{"formula": "Y2BiInS6(20-1) surface", "sg": "No. 11", "case": "from the bulk band edges", "xc": "ML-DFT-HSE06", "ionization potential [eV]": 6.6}
{"formula": "AcO2(100) surface", "sg": "No. 15", "case": "from the bulk band edges", "xc": "ML-r²SCAN+rVV10", "ionization potential [eV]": 5.2}
{"formula": "C7H9BrCuN(001) surface", "sg": "No. 2", "case": "from the bulk band edges", "xc": "ML-DFT-HSE06", "ionization potential [eV]": 5.1}
{"formula": "Bi3O4Cl(100) surface", "sg": "No. 15", "case": "from the bulk band edges", "xc": "ML-DFT-HSE06", "ionization potential [eV]": 6.9}
{"formula": "calcium monoselenide(111) surface", "sg": "No. 221", "case": "from the bulk band edges", "xc": "ML-r²SCAN+rVV10", "ionization potential [eV]": 4.3}
{"formula": "ZnAlON(111) surface", "sg": "No. 14", "case": "from the bulk band edges", "xc": "ML-DFT-r2SCAN", "ionization potential [eV]": 6.0}
{"formula": "Sr2MgSbN(110) surface", "sg": "No. 11", "case": "from the bulk band edges", "xc": "ML-r²SCAN+rVV10", "ionization potential [eV]": 2.9}
{"formula": "Ca2SnSe4(121) surface", "sg": "No. 62", "case": "from the bulk band edges", "xc": "ML-r²SCAN+rVV10", "ionization potential [eV]": 6.3}
{"formula": "FeTi3TaO10(01-18) surface", "sg": "No. 166", "case": "from the bulk band edges", "xc": "ML-r²SCAN+U", "ionization potential [eV]": 7.4}
{"formula": "AgTeO2(ClO3)", "sg": "No. 60", "case": "(110) slab, from the bulk band edges", "xc": "ML-DFT-r2SCAN", "ionization potential [eV]": 7.1}
{"formula": "Li2SiS3(101) surface", "sg": "No. 9", "case": "from the bulk band edges", "xc": "ML-r²SCAN+rVV10", "ionization potential [eV]": 6.4}
{"formula": "Pr2TiO4(CN2)", "sg": "No. 2", "case": "(001) slab, from the bulk band edges", "xc": "ML-DFT-HSE06", "remark": "4f levels left out", "ionization potential [eV]": 6.1}